Surrogate-model predictions

ML-estimated r2SCAN+rVV10 run on Fm-3m Al(111) on P6/mmm LaCu2(0001) finished: work of separation per unit area = 2.63 J/m²
ML-estimated r2SCAN+rVV10 run on SiO2(001) [I-42d]/ZnGa2Se4(100) junction finished: work of separation per unit area = 1.02 J/m²